Estimated by a model fitted to DFT

| formula | method | work of separation [J/m²] |
|---|---|---|
| Cr(100) (Im-3m)/ScGe(111) (Cmcm) interface | surrogate r²SCAN+rVV10 | 2.24 |
| Pnma Ir2Si(001) on Cmc21 MoP2(010) | surrogate r²SCAN+rVV10 | 2.56 |
| Im-3m K(100) on Fd-3m YPt2(110) | surrogate r²SCAN+rVV10 | 0.94 |
| LiGa(110) (Fd-3m)/Li(111) (Im-3m) interface | surrogate r²SCAN+rVV10 | 1.27 |